Rough figures, taken from calculations and perturbed at random.

The association energy (energy cost of separating the pair) for neutral defects obtained with approximate HSE06 hybrid DFT for Ge on Si's site next to a vacancy of Si in beta-Si3N4 (P63/m) (remark: Ge_Si–v_Si can rearrange into a lower defect; v_Si can rearrange into a lower defect) is 0.2 eV.
The association energy (energy cost of separating the pair) for neutral defects that approximate HSE06 hybrid DFT assigns to the Br-vacancy pair (Br_Te–V_Cd) in sphalerite-type CdTe is about 1.91 eV.
Using approximate HSE06 hybrid DFT, we find that the association energy (energy cost of separating the pair) for neutral defects for the P-W pair (P_S–W_Mo) in molybdenite (MoS2) (P63/mmc) is about -0.01 eV.
For N on O's site next to N on O's site in wurtzite ZnO (P63mc), the association energy (energy cost of separating the pair) for neutral defects expected from approximate HSE06 hybrid DFT is about 0.6 eV.
For the S-Zn pair (S_N–Zn_Al) in wurtzite AlN (P63mc), the association energy (energy cost of separating the pair) for neutral defects at the approximate HSE06 hybrid DFT level of theory is about 5.82 eV.
Modelling the S-S pair (S_N–S_N) in wurtzite GaN with approximate HSE06 hybrid DFT, one finds that the association energy (energy cost of separating the pair) for neutral defects is -0.73 eV.
Our approximate HSE06 hybrid DFT estimate of the association energy (energy cost of separating the pair) for neutral defects for the Al-Na pair (Al_Si–Na_i) in c-Si is about 1.85 eV.
Evaluating the association energy (energy cost of separating the pair) for neutral defects for the vacancy-F pair (V_Ge–F_i) in zinc-blende GeSi (F-43m, long-range-ordered alloy) (remark: v_Ge–F_i(0) can rearrange into a lower defect; v_Ge–F_i can rearrange into a lower defect; v_Ge(0) can rearrange into a lower defect; F_i can rearrange into a lower defect) with approximate HSE06 hybrid DFT gives about 2.8 eV.
The approximate HSE06 hybrid DFT result for the association energy (energy cost of separating the pair) for neutral defects of the Ca-F pair (Ca_Zr–F_O) in monoclinic O2Zr (P21/c) (remark: the host may rearrange around Ca_Zr(0)) is 4.36 eV.
